Rough figures, taken from calculations and perturbed at random

With approximate HSE06, we obtain for the (C_O–La_Hf) defect complex in orthorhombic hafnium dioxide (Pca21) a binding energy (positive if bound) for (C_O–La_Hf)^• from C_O^•• + La_Hf′ of 1.07 eV.